LaSn3 on a BeTe(110) substrate by ML-r²SCAN with HSE06 band edges (remark: this method failed a lab check) → Schottky barrier height for electrons 1.72 eV
Ti2ZnRhGe2 (P21/m), (10-1) surface by ML-r²SCAN+rVV10 → vacuum work function 4.27 eV
melt-quenched amorphous Zn0.55Ba0.45O by ML-r²SCAN with HSE06's shift (remark: a learned potential made the glass; this method failed a lab check) → estimated optical gap E_opt from Tauc extrapolation 3.08 eV
YAgSr2S4 (P2/m) by ML-r2SCAN → valence-band hole effective mass 0.79 mₑ
SrCaHfZrF12 (P-1) by ML-r2SCAN → valence-band hole effective mass 22.7 mₑ
Hf2YIr3Si4 (P-4m2) by ML-r2SCAN → ΔHf -0.97 eV per atom
melt-quenched amorphous Pb0.68Bi0.17Te0.15O1.235 by ML-r²SCAN+rVV10 (remark: a learned potential made the glass) → energy of formation ΔEf -1.23 eV per atom
β-Al0.25In0.5Ga1.25O3/β-Ga2O3, pseudomorphic on β-AlIn0.25Sc0.75O3(010) by an ML model of a dielectric-dependent hybrid + SOC (remark: this method failed a lab check) → conduction-band offset (β-Ga2O3 minus β-Al0.25In0.5Ga1.25O3) 0.33 eV
BaAlGe3 (I4mm) by ML-PBEsol → K0 58 GPa
ScTi3ZnInSn6Se16 (Pca2_1), In on the Zn site, under the most favorable growth conditions for the defect by ML-r²SCAN+rVV10 with HSE06 band edges (remark: further charges may be stable) → formation energy (EF = Eg/2) 0.26 eV
amorphous Bi66Si22Al12 oxide by ML-r²SCAN+rVV10 (remark: a learned potential made the glass) → density ρ 6.99 g/cm^3
ZrTiNi (P4/nmm) by ML-r²SCAN+rVV10 → K0 139 GPa
Li4Ti3VCu4F28 (P2_1) by ML-r²SCAN+U (remark: without LO-TO splitting) → highest phonon wavenumber at q = 0 (without LO–TO splitting) 707 cm⁻¹
(111) Ir13O20 surface (I23) by ML-r2SCAN → surface energy per unit area 1.43 J/m²
amorphous Y88Ti12 oxide by ML-r²SCAN+rVV10 (remark: a learned potential made the glass) → energy of formation ΔEf -3.77 eV per atom
DyCu6O8Cl (Fm-3m) by ML-HSE06 (remark: 4f levels left out) → estimated band gap 0.00 eV
melt-quenched amorphous Zn0.6Zr0.4O1.4 by ML-r²SCAN+rVV10 (remark: a learned potential made the glass) → energy of formation ΔEf -2.59 eV per atom
Nb3Au2 on BeTe(110) by ML-r²SCAN with HSE06 band edges (remark: this method failed a lab check) → Schottky barrier height for electrons 1.70 eV
(001) Rb2Se3 surface (Pnma) by ML-r2SCAN → surface energy per unit area 0.18 J/m²
Na3FeN2 (Ia-3) by ML-r2SCAN → K0 67 GPa
NiPt deposited on a-HfO2 by ML-r2SCAN (remark: a learned potential made the glass; this method failed a lab check) → effective work function (EWF) 4.81 eV
orthorhombic ScAlN2(110) [wurtzite (10-10)]/cubic InP(110) by ML-r²SCAN+rVV10 (remark: this method failed a lab check) → work of separation per unit area 1.06 J/m²
melt-quenched amorphous SiAlOxNy (Si:Al = 91:9, O:N = 80:20) by ML-r²SCAN with HSE06's shift (remark: a learned potential made the glass; this method failed a lab check) → estimated optical gap E_opt from Tauc extrapolation 5.93 eV
rock-salt GdSb(100)/tetragonal Ca4As2O(001) by ML-r²SCAN+rVV10 with HSE06 band edges (remark: this method failed a lab check; 4f levels left out) → Schottky barrier height for electrons 0.93 eV